Properties predicted by machine learning for possibly hypothetical materials.

compound  symmetry  system  method  remark  result
Ga2Sr3As4  C2/m  -  ML-r²SCAN  -  estimated VBM–CBM gap 0.00 eV
β-Al1.5In0.25Ga0.25O3/β-Al1.25Ga0.75O3 on β-Al0.25Ga1.75O3(010)  -  -  an ML model of a dielectric-dependent hybrid + spin-orbit coupling  this method failed a lab check  conduction band offset ΔEc (positive if lower in β-Al1.5In0.25Ga0.25O3) 0.35 eV
W4Tc (310) surface  I4/m  -  ML-r²SCAN  -  vacuum work function 4.76 eV
a-Se0.85Zn0.09Si0.06  -  -  ML-r2SCAN with HSE06's shift  a learned potential made the glass; this method failed a lab check  estimated Tauc band gap 1.46 eV
MgK2Br2Cl2  I4/mmm  -  ML-r2SCAN+rVV10  -  formation energy per atom -2.10 eV per atom
amorphous Cu54Ag9Se37  -  -  ML-r2SCAN+rVV10  a learned potential made the glass  Young's modulus E 41.2 GPa
a-Sn0.54Ga0.25Mg0.14W0.07O1.81  -  -  ML-r2SCAN with HSE06's shift  a learned potential made the glass; this method failed a lab check  estimated Tauc band gap 3.09 eV
AlInN2  I-42d  In-site Si  ML-HSE06  further charges may be stable  (0/+) defect level above the top of the valence band 2.56 eV
MgBa2As2  Ibam  -  ML-r2SCAN+rVV10  -  estimated VBM–CBM gap 1.11 eV
AgMn8Ba23O32  P4/mmm  -  ML-r2SCAN0  -  formation energy per atom -2.58 eV per atom
Nb2Ba2O7  Cmc21  H interstitial defect  ML-DD-RSH-CAM  further charges may be stable  (0/+) defect level above the top of the valence band 4.52 eV
TiHf4N5 (001) surface  I4/m  -  ML-r²SCAN  -  surface energy σ 1.59 J m⁻²